Surrogate-model predictions

With surrogate r²SCAN+rVV10, we obtain for P-421c Pd4S(110) on Pm-3m YAg(111) a work of separation of 4.33 J/m2. Calculations on a film of Pm-3m TiRu(100) on Pbcn W2C(111) with surrogate r²SCAN+rVV10 yield a work of separation of 4.76 J/m2. Calculations on a film of Fm-3m Cu(110) on P-3m1 Ni2In3(10-10) with surrogate r²SCAN+rVV10 yield a work of separation of 2.99 J/m2. With surrogate r²SCAN+rVV10, we obtain for a film of I4/m Nb5Te4(100) on Fd-3m YIr2(110) a work of separation of 1.6 J/m2. With surrogate r²SCAN+rVV10, we obtain for a film of P-3m1 SnSe2(0001) on P2_1/c HfO2(10-1) a work of separation of 0.41 J/m2. Calculations on a film of P6_3/mcm Sc5Si3(10-10) on R-3m Ca2AsI(0001) with surrogate r²SCAN+rVV10 (remark: this method failed a lab check: work of separation) yield a work of separation of 0.48 J/m2. With surrogate r²SCAN+rVV10, we obtain for a film of P4/nmm PbClF(001) on P4mm BaTiO3(100) a work of separation of 0.77 J/m2. With surrogate r²SCAN+rVV10, we obtain for a film of P-3m1 CaCd2Sb2(01-11) on P4_2/mnm MgH2(110) a work of separation of 0.36 J/m2. With surrogate r²SCAN+rVV10, we obtain for a film of Pm-3m ScPd3(111) on Fm-3m Ir(111) a work of separation of 4.52 J/m2. With surrogate r²SCAN+rVV10, we obtain for a film of Pm-3m CuAu3(110) on Pnma TiB(210) a work of separation of 3.42 J/m2. Calculations on a film of R-3m Bi4Se3(0001) on I-42d SiO2(110) with surrogate r²SCAN+rVV10 (remark: this method failed a lab check: work of separation) yield a work of separation of 0.68 J/m2. Calculations on a film of P6_3/mmc Ti(0001) on R-3m Sr3P2O8(01-15) with surrogate r²SCAN+rVV10 (remark: this method failed a lab check: work of separation) yield a work of separation of 1.59 J/m2. With surrogate r²SCAN+rVV10, we obtain for a film of P-3m1 Ta2C(01-11) on R-3m Ba3As2O8(01-12) (remark: this method failed a lab check: work of separation) a work of separation of 1.24 J/m2. With surrogate r²SCAN+rVV10, we obtain for Pnma SrRuO3(100) on Fd-3m NdPt2(110) a work of separation of 3.62 J/m2. With surrogate r²SCAN+rVV10, we obtain for a film of P6_3mc Ru7B3(10-10) on Pnma GaO2H(100) (remark: this method failed a lab check: work of separation) a work of separation of 1.27 J/m2. With surrogate r²SCAN+rVV10, we obtain for a film of C2/c Bi2Se3O10(100) on P2_1/c ZnAs2(100) a work of separation of 0.55 J/m2. With surrogate r²SCAN+rVV10, we obtain for Cmcm V2B3(010) on Fd-3m Si(100) (remark: this method failed a lab check: work of separation) a work of separation of 3.68 J/m2. Calculations on a film of C2/m TiO(201) on P-3m1 Ag2F(01-11) with surrogate r²SCAN+rVV10 yield a work of separation of 2.8 J/m2. With surrogate r²SCAN+rVV10, we obtain for a film of Fd-3m CoCr2O4(110) on Pm-3m CsBr(110) a work of separation of 0.53 J/m2. With surrogate r²SCAN+rVV10, we obtain for a film of Pm-3m CoAl(110) on P2_13 ZrOS(110) (remark: this method failed a lab check: work of separation) a work of separation of 1.67 J/m2. Calculations on a film of Pm-3m ZrRu(100) on I4/mcm Zr2Si(001) with surrogate r²SCAN+rVV10 yield a work of separation of 5.39 J/m2. With surrogate r²SCAN+rVV10, we obtain for a film of Pnma BaCu2Se2(001) on P4_12_12 SiO2(101) a work of separation of 1.92 J/m2. With surrogate r²SCAN+rVV10, we obtain for Al3Sc(111) on SnO2(100) (remark: this method failed a lab check: a work of adhesion's change between two substrates) a work of separation of 3.71 J/m2. With surrogate r²SCAN+rVV10, we obtain for a film of Pnma GeS(100) on F-43m InAs(111)A a work of separation of 0.42 J/m2.